Q: What does ML-r2SCAN+U give for Ca5MnO6 (C2/m)?
A: The magnon bandwidth is 0.41 meV.

Q: What does ML-r2SCAN give for BaPd5In2 (Immm)?
A: The reflectance (650 nm) is 58.7 %.

Task: estimate the ML-r2SCAN and HSE06 result for SmGeIrO6 (P-31c).
Answer: total infrared intensity 7848 km/mol

Q: What does ML-r2SCAN give for Sc10RhGe5 (I422)?
A: The interband ε2 (1.5 eV) is 21.9.